Surrogate-model predictions

{"compound": "ZnO", "space_group": "P63mc", "system": "Re in interstitial configuration [0], wurtzite", "method": "ML-estimated r2SCAN", "migration barrier [eV]": 1.18}
{"compound": "ZrO2", "space_group": "P42/nmc", "system": "interstitial Ru diffusion, tetragonal, charge +4", "method": "ML-r2SCAN", "rate-limiting migration barrier [eV]": 2.79}
{"compound": "silicon", "system": "interstitial Al atoms in charge state -1", "method": "ML-predicted r2SCAN", "energy barrier for diffusion (excluding formation) [eV]": 1}
{"compound": "ZnSe", "space_group": "F-43m", "system": "Ga_i(-1), zinc-blende", "method": "estimated r2SCAN", "migration barrier [eV]": 0.91}
{"compound": "Y2O3", "space_group": "Ia-3", "system": "interstitial Au in the +3 charge state, bixbyite", "method": "ML-r2SCAN", "migration barrier [eV]": 1.34}
{"compound": "GeO2", "space_group": "P42/mnm", "system": "Ca interstitial in charge state +2, rutile", "method": "ML-estimated HSE06", "activation energy for migration [eV]": 0.45}
{"compound": "3C-SiC", "system": "-2 state of Sn_C bound to a nearest-neighbour C vacancy", "method": "estimated r2SCAN", "rate-limiting migration barrier [eV]": 4.91}